Estimated by a model fitted to DFT

{"compound": "Fm-3m Th(111) on Pm-3m Fe4N(110)", "method": "estimated r2SCAN+rVV10", "interfacial work of separation [J/m^2]": 3.47}